Sr(HO)2 (#164) datasheet
ML-estimated transverse sound velocity (typ.): 2.70 km/s